Machine-learning estimates, not calculations

Within surrogate r2SCAN+rVV10, Fd$\bar{3}$m PrPt$_2$(110) with an I4/mcm Co$_2$B(101) overlayer is found to have a work of separation of 3.5 J/m².